# ML estimates for materials that may not exist

Crystal  Theory  Remark  Volumetric mass density [g/cc]
tungsten-cobalt-molybdenum glass (85 at.% W, 10 at.% Co and 5 at.% Mo)  ML-r2SCAN  a learned potential made the glass  16.65